ML-r²SCAN gives RhBi deposited on 3C-SiC(110) an interface energy of 1.5 J/m².
ML-r²SCAN predicts that HNaO4SiZn [P212121] has a mean electron effective mass of 0.5 electron masses.
ML-r2SCAN+rVV10 gives amorphous Ti82Co14Ga4 oxide (remark: a learned potential made the glass) a formation energy of -3.1 eV/atom.
ML-r²SCAN predicts that amorphous Si65Sc27Ti8 oxynitride with 26% N (remark: a learned potential made the glass) has a formation energy of -2.6 eV/atom.